Machine-learning estimates, not calculations

According to ML-r2SCAN+rVV10, Pn-3m SiC2N4(100) on Pa-3 MgSe2(100) has a work of separation of 0.79 J/m².
At the ML-r2SCAN+rVV10 level, LaCu2(10-11) grown on Ta2C(0001) shows a work of separation of 3.24 J/m².
According to ML-r2SCAN+rVV10, ZrN(100) grown on P(010) (remark: this method failed a lab check: work of separation) has a work of separation of 1.07 J/m².
According to ML-r2SCAN+rVV10, AgAlTe2(101) grown on MgSb2O6(001) has a work of separation of 1.62 J/m².
According to ML-r2SCAN+rVV10, TaRu(110) grown on Ru(10-10) has a work of separation of 5.8 J/m².
At the ML-r2SCAN+rVV10 level, ScTe(10-11) grown on Cr(100) shows a work of separation of 2.03 J/m².
According to ML-r2SCAN+rVV10, Cmc21 MoP2(010) on Fm-3m Th(110) has a work of separation of 3.03 J/m².
According to ML-r2SCAN+rVV10, P6222 NbGe2(10-10) on Fm-3m Co2MnSi(110) has a work of separation of 3.2 J/m².
According to ML-r2SCAN+rVV10, Ti2GaN(0001) grown on InN(10-10) (remark: this method failed a lab check: work of separation) has a work of separation of 4.28 J/m².
At the ML-r2SCAN+rVV10 level, Pmmn Cu3Al(021) on Im-3m Cr(100) shows a work of separation of 2.77 J/m².
At the ML-r2SCAN+rVV10 level, InTe(110) grown on RbBr(100) (remark: this method failed a lab check: work of separation) shows a work of separation of 0.22 J/m².
At the ML-r2SCAN+rVV10 level, K(110) on B-ended MgB2(0001) (aluminium diboride structure) (remark: this method has passed no lab check, and failed one on pairs that react) shows a work of separation of 1.73 J/m².
According to ML-r2SCAN+rVV10, Co2Al9(101) grown on PdTe(0001) has a work of separation of 2.96 J/m².
According to ML-r2SCAN+rVV10, Nb2AlC(0001) grown on KCl(100) (remark: this method failed a lab check: work of separation) has a work of separation of 0.55 J/m².
According to ML-r2SCAN+rVV10, WN(0001) grown on YMg(100) has a work of separation of 5.31 J/m².
According to ML-r2SCAN+rVV10, LiBr(110) grown on RuSi(110) has a work of separation of 0.46 J/m².
According to ML-r2SCAN+rVV10, CuGaO2(01-12) grown on Rb2PtS2(011) has a work of separation of 0.67 J/m².
At the ML-r2SCAN+rVV10 level, F-43m CdS(100) on R-3m CuRhO2(01-12) shows a work of separation of 1.11 J/m².
At the ML-r2SCAN+rVV10 level, Imma Zn2SnO4(101) [spinel (111)] on P63mc AlN(0001)B shows a work of separation of 3.1 J/m².
According to ML-r2SCAN+rVV10, F-43m ZnTe(100) on P4/nmm BaHCl(001) has a work of separation of 0.45 J/m².
At the ML-r2SCAN+rVV10 level, GaP(111)B grown on hexagonal BN(0001) shows a work of separation of 0.37 J/m².
At the ML-r2SCAN+rVV10 level, Ru2Si(010) grown on MgF2(101) (remark: this method failed a lab check: work of separation) shows a work of separation of 0.65 J/m².
At the ML-r2SCAN+rVV10 level, TbTe(100) grown on Ti2O3(0001) shows a work of separation of 1.45 J/m².
At the ML-r2SCAN+rVV10 level, RuB2(110) grown on BiFeO3(11-20) (remark: this method failed a lab check: work of separation) shows a work of separation of 2.39 J/m².
At the ML-r2SCAN+rVV10 level, AlSb(111)A grown on rhombohedral Ga2O3(0001) shows a work of separation of 1.25 J/m².
According to ML-r2SCAN+rVV10, NbP(101) grown on KDyS2(10-14) (remark: this method failed a lab check: work of separation) has a work of separation of 0.98 J/m².
According to ML-r2SCAN+rVV10, Fm-3m NdSe(100) on Pm-3m PrCd(100) has a work of separation of 1.38 J/m².
At the ML-r2SCAN+rVV10 level, Pm-3m BaNbO3(100) on Cmcm ZrGe2(010) shows a work of separation of 2.15 J/m².
According to ML-r2SCAN+rVV10, Be(0001) on a BiOCl(001) substrate (remark: this method failed a lab check: a work of adhesion's change between two substrates) has a work of separation of 0.21 J/m².
According to ML-r2SCAN+rVV10, LaPb3(111) grown on Hf2N2S(0001) (remark: this method failed a lab check: work of separation) has a work of separation of 1.18 J/m².
At the ML-r2SCAN+rVV10 level, SrNb2O6(010) grown on BiFeO3(11-20) shows a work of separation of 1.66 J/m².
At the ML-r2SCAN+rVV10 level, Rh(111) on a LaGaO3(100) substrate (remark: this method failed a lab check: a work of adhesion's change between two substrates) shows a work of separation of 1.61 J/m².